Throughout this document, values are a machine-learned model's estimates of what the named functional would produce, not calculations or measurements. Some random noise has been added.

For the dopant segregation energy (best interface site relative to the semiconductor interior, negative if the interface is preferred) for an interface between RuO2 and Si(110) containing the O_i defect (remark: an idealized interface), the ML-predicted r2SCAN value is about -1.6 eV.
Note that the ML-predicted r2SCAN bulk-to-interface segregation energy for a single F interstitial at the buried interface of VGe2-covered Si(111) (remark: an idealized interface) is -2.3 eV.
For Al at a site normally held by Si at the interface that Si(110) forms with HfN (remark: an idealized interface), the ML-predicted r2SCAN dopant segregation energy (positive if the dopant prefers the semiconductor interior to every interface site) is -1.21 eV.
Turning to one P atom in place of a host Si atom at the buried interface of Cu (fcc)-covered Si(110) (remark: an idealized interface), the ML-predicted r2SCAN segregation energy (negative when the best interface site is more stable than a site inside the semiconductor) amounts to about -1.35 eV.
Using ML-predicted r2SCAN, we find that the energy of segregation (dopant at the optimal interface site minus dopant in the semiconductor) for interstitial W at the junction of amorphous AlO1.29N0.14 and Si(001) (remark: an idealized interface; a learned potential made the glass) is about -0.3 eV.
We report the ML-predicted r2SCAN bulk-to-interface transfer energy (dopant energy at the best interface site minus that in the semiconductor) for an extra Sc atom between lattice sites at the interface of Sb on Si(110) (remark: an idealized interface) as about -2.2 eV.
The table lists the ML-predicted r2SCAN segregation energy per dopant atom for Te at a site normally held by Si in the interfacial region of Y/Si(111) (remark: an idealized interface) as about -4.2 eV.
